Surrogate-model predictions

According to ML-hybrid DFT (HSE06), a defect pair of a W dopant on a Hf site and a Cd dopant on a Hf site (WHf–CdHf) in ferroelectric orthorhombic hafnia has a binding energy Eb for (Cd_Hf-W_Hf)′ formed from Cd_Hf′′ + W_Hf• (positive if bound) of 0.58 eV.